Estimated by a model fitted to DFT

formula & space group & system & functional & remark & (+3/+5) transition level above the valence band [eV] \\
\hline
monoclinic HfO$_2$ & P2$_1$/c & tin-arsenic pair (Sn$_\text{Hf}$–As$_\text{O}$) & ML-estimated HSE06 & shallow levels aren't counted & 1.63 \\